{"compound": "CaMnP2O7", "space_group": "P-1", "method": "ML-r2SCAN meta-GGA", "static dielectric constant": 9}
{"compound": "YZn/InP(001) stack", "method": "ML-r²SCAN with HSE06 band edges", "remark": "this method failed a lab check", "electron barrier [eV]": 0.1}
{"compound": "Zn(0001) on top of YAlO₃(001) (orthorhombic perovskite type)", "method": "ML-r²SCAN+rVV10", "remark": "this method failed a lab check", "work of separation [J/m²]": 0.8}
{"compound": "trigonal MoWSe₄(10-10) slab", "space_group": "P321, trigonal", "system": "from the bulk band edges", "method": "ML-HSE06 hybrid DFT", "ionization energy [eV]": 5.3}
{"compound": "junction between InGaP (In content 12.5%) and GaAsP (P content 68.75%), pseudomorphic on GaAs(001)", "method": "ML-HSE06 + SOC", "remark": "this method failed a lab check", "electron barrier from the first layer into the second [eV]": 0.0}
{"compound": "InSe(0001) [P6₃/mmc] on a RbYS₂(0001) substrate", "method": "ML-r²SCAN+rVV10 with HSE06 band edges", "valence offset (film less substrate) [eV]": -1.2}
{"compound": "junction between Al₀.₃₇₅Ga₀.₆₂₅As₀.₆₂₅P₀.₃₇₅ and Al₀.₁₂₅Ga₀.₈₇₅As₀.₈₁₂₅P₀.₁₈₇₅, pseudomorphic on GaAs(110)", "method": "ML-HSE06 + SOC", "remark": "this method failed a lab check", "electron barrier from the first layer into the second [eV]": -0.2}
{"compound": "amorphous Sc55Ge45 oxide", "method": "ML-r2SCAN meta-GGA", "remark": "a learned potential made the glass", "formation energy [eV/atom]": -2.9}
{"compound": "Al0.5Ga0.5As/Al0.1875Ga0.8125As0.375P0.625 on GaAs(001)", "method": "ML-HSE06 + SOC", "remark": "this method failed a lab check", "hole barrier from the first layer into the second [eV]": 0.0}
{"compound": "Sc5Bi2", "space_group": "Cmcm", "system": "(130) surface", "method": "ML-r²SCAN+rVV10", "work function [eV]": 3.4}
{"compound": "TmCu5I4Br4", "space_group": "C2/m", "method": "ML-r²SCANh", "electronic permittivity": 4.1}
{"compound": "cubic Zn₈YCa₇", "space_group": "Pm-3m, cubic", "method": "ML-PBEsol + SOC", "phonon-limited resistivity at 300 K [μΩ cm]": 21}
{"compound": "HfSiS contact to single-layer Bi₂Te₃", "method": "ML-r²SCAN+rVV10", "unrelaxed work of separation [J/m²]": 0.3}
{"compound": "a-As₁₈S₈₂", "method": "ML-r²SCAN+D3", "remark": "a learned potential made the glass", "formation energy [eV/atom]": 0.0}
{"compound": "junction between β-Al₁.₂₅In₀.₂₅Ga₀.₅O₃ and β-(Al₀.₁₂₅Ga₀.₈₇₅)₂O₃, pseudomorphic on β-Al₀.₅In₀.₅GaO₃(001)", "method": "an ML model of a dielectric-dependent hybrid + SOC", "remark": "this method failed a lab check", "hole barrier from the first layer into the second [eV]": -0.2}
{"compound": "triclinic TaBiO₄", "system": "evaluated at temperature T = 300 K", "method": "ML-r2SCAN meta-GGA", "isotopically pure lattice thermal conductivity [W/(m K)]": 1.9}
{"compound": "Al3BN4", "space_group": "Pc", "system": "(100) surface", "method": "ML-r2SCAN meta-GGA", "ionization energy [eV]": 5.5}
{"compound": "monoclinic C₁₄H₁₄Se₂O₂S₂", "space_group": "C2/c, monoclinic", "method": "ML-r²SCAN+rVV10", "electron effective mass [electron masses]": 3}
{"compound": "KV2O4(IO3)3", "space_group": "Ima2", "method": "ML-HSE06 hybrid DFT", "estimated band gap [eV]": 3.0}
{"compound": "two-layer LaOI", "method": "ML-r²SCAN+rVV10", "remark": "this method failed a lab check", "work of separation [J/m²]": 0.26}
{"compound": "Ca4LaAg2", "space_group": "P21/m", "method": "ML-r2SCAN meta-GGA", "plasma frequency [eV]": 2.0}
{"compound": "PdSi(101) deposited on Ag₂BaS₂(0001)", "method": "ML-r²SCAN+rVV10 with HSE06 band edges", "remark": "this method failed a lab check", "electron barrier [eV]": 0.7}
{"compound": "a-Si₀.₅₅Al₀.₄₁Ti₀.₀₄O₁.₅₆₃N₀.₁₅₅", "method": "ML-r2SCAN meta-GGA", "remark": "a learned potential made the glass", "estimated gap with tail states [eV]": 2.8}
{"compound": "monoclinic ZrS₂O₆", "space_group": "P2₁/c, monoclinic", "method": "ML-r²SCAN+rVV10", "bulk modulus [GPa]": 41}